Output of a DFT surrogate for possibly hypothetical materials (not first-principles results)

| formula | symmetry | system | theory | surface energy [J/m²] |
|---|---|---|---|---|
| CuIr2 | Immm | (012) surface | ML-r²SCAN | 2.30 |